Machine-learning estimates for real and hypothetical materials (not simulated directly):

Formula  Space group  Functional  ε″ (interband, 1 eV)
ScAg3Ga2  C2/m, no. 12  ML-r²SCAN  41.7
Sc5O2Cd  I4/mcm, no. 140  ML-r²SCAN  28.7
La4Mg3Ag  P4/mmm, no. 123  ML-r²SCAN  33.3
Ba6As2NSe  Fm-3m, no. 225  ML-r2SCAN+rVV10  1.05
Ti2Zn3  P4/m, no. 83  ML-r²SCAN  37.8
Ni2Pd3  Cmce  ML-r²SCAN  46.4
Si12Bi  I4/mmm, no. 139  ML-r²SCAN  9.0
V2MoRu3  P4/mmm, no. 123  ML-r²SCAN  52.0
Y2V2ZnPd5Pt  P-62m, no. 189  ML-r²SCAN  37.3
GaTmSn  P-62m, no. 189  ML-r²SCAN  44.8
Pt2AgAu  R-3m  ML-r²SCAN  30.6
TlMnTe2  I-4m2, no. 119  ML-r²SCAN  6.3
Ni2Ge2P2Se3S  P1, no. 1  ML-r²SCAN  10.6
Mg2TiAuN  P4/mmm, no. 123  ML-r²SCAN  28.0
Rh2Sb2Po  P21/m, no. 11  ML-r2SCAN+rVV10  30.4
Pt3Zn5  I4/mmm  ML-r²SCAN  30.0
AuRhPt  Pmm2, no. 25  ML-r²SCAN  66
Au4Zn4Sn  I4/m, no. 87  ML-r²SCAN  63
LaPd6Zn5  Cmmm  ML-r²SCAN  35.6
Sr2NiPt3Si4  P-4m2, no. 115  ML-r²SCAN  36.0
Mo2Sb3P2  P1, no. 1  ML-r2SCAN+rVV10  11.4
SiAl5  P4/mmm, no. 123  ML-r²SCAN  64
Ag12B4As3PtSe12  P3m1, no. 156  ML-r²SCAN  5.45
Co5Ir  P-62m, no. 189  ML-r²SCAN  35.6